Estimated by a model fitted to DFT

estimated r2SCAN+rVV10 gives the tetragonal Cu2HgSiTe4 (001)/orthorhombic LaAsTe (101) interface a W_sep of 0.54 J/m2.

estimated r2SCAN+rVV10 predicts that the B-terminated ZrB2 (0001) (aluminium diboride structure)–Zn (0001) interface (remark: this method has passed no lab check, and failed one on pairs that react) has a W_sep of 2.57 J/m2.

estimated r2SCAN+rVV10 predicts that the hexagonal NbSi2 (10-10)/α-Pt2Si (112) interface has a W_sep of 3.12 J/m2.

estimated r2SCAN+rVV10 predicts that the cubic C (111)/tetragonal AgTcO4 (101) interface has a W_sep of 2.05 J/m2.

estimated r2SCAN+rVV10 gives the orthorhombic TiGe2 (111)/orthorhombic KO (110) interface (remark: this method failed a lab check: work of separation) a W_sep of 0.69 J/m2.

estimated r2SCAN+rVV10 predicts that the hexagonal MgB2 (10-11)/orthorhombic CrSBr (001) interface (remark: this method failed a lab check: work of separation) has a W_sep of 0.36 J/m2.

estimated r2SCAN+rVV10 predicts that P4/mmm MnPd(110) on I-42d AgGaS2(110) (remark: this method failed a lab check: work of separation) has a W_sep of 1.5 J/m2.

estimated r2SCAN+rVV10 gives the tetragonal Zr3GeO8 (001)/cubic BeS (100) interface a W_sep of 2 J/m2.

estimated r2SCAN+rVV10 gives Pm-3m HfRu(100) on I4/mmm K2UO4(001) (remark: this method failed a lab check: work of separation) a W_sep of 1.51 J/m2.

estimated r2SCAN+rVV10 gives the WC-type MoP (0001)/cubic ZrN (100) interface a W_sep of 3.15 J/m2.

estimated r2SCAN+rVV10 gives P63mc InN(11-20) on I-42m Cu2ZnGeSe4(101) a W_sep of 1.14 J/m2.

estimated r2SCAN+rVV10 gives Fm-3m ScSe(100) on Ia-3 Ho2O3(100) (remark: this method failed a lab check: work of separation) a W_sep of 0.98 J/m2.

estimated r2SCAN+rVV10 predicts that the hexagonal Ti2GaC (0001)/tetragonal YB4 (100) interface has a W_sep of 3.14 J/m2.

estimated r2SCAN+rVV10 predicts that the orthorhombic ZrPtGe (101)/chalcopyrite MgGeP2 (110) interface (remark: this method failed a lab check: work of separation) has a W_sep of 2.2 J/m2.

estimated r2SCAN+rVV10 predicts that the hexagonal YB2 (10-11)/hexagonal Pm (0001) interface has a W_sep of 2.43 J/m2.

estimated r2SCAN+rVV10 gives the SiO2 (100) (P4_12_12)/cubic CuBr (110) interface a W_sep of 1.23 J/m2.

estimated r2SCAN+rVV10 predicts that the tetragonal NbP (103)/trigonal SiTe2 (10-10) interface has a W_sep of 1.05 J/m2.

estimated r2SCAN+rVV10 predicts that Fm-3m Na2S(111) on R-3m RbDyO2(0001) has a W_sep of 0.37 J/m2.

estimated r2SCAN+rVV10 gives the tetragonal AgGaS2 (101)/tetragonal AgLaOS (001) interface a W_sep of 1.17 J/m2.

estimated r2SCAN+rVV10 predicts that the cubic ScS (100)/pyrochlore Bi2Ir2O7 (100) interface has a W_sep of 2.72 J/m2.

estimated r2SCAN+rVV10 gives the YF3 (111) (β-YF3 structure)–Hf (0001) interface (remark: this method failed a lab check: a work of adhesion's change between two substrates) a W_sep of 1.3 J/m2.

estimated r2SCAN+rVV10 gives Fm-3m Rh2P(111) on Pnma BaCu2S2(101) (remark: this method failed a lab check: work of separation) a W_sep of 1.48 J/m2.

estimated r2SCAN+rVV10 predicts that Al(001) on MoC(10−11) (tungsten carbide structure) (remark: this method has passed no lab check, and failed one on pairs that react) has a W_sep of 3.36 J/m2.

estimated r2SCAN+rVV10 predicts that the MgWO4 (010) (wolframite structure)–Cu3Au (111) interface (remark: this method failed a lab check: a work of adhesion's change between two substrates) has a W_sep of 0.67 J/m2.